ML-r2SCAN+rVV10 predicts that F-43m GaAs(110) on F-43m ErAuSn(110) (remark: this method failed a lab check) has a work of separation of 1.37 J/m².
ML-r2SCAN+rVV10 gives a Pd3Te2(010) (Cmcm)/SrV2O6(001) (Pnma) stack, lattice match 2 (remark: this method failed a lab check) a work of separation of 0.57 J/m².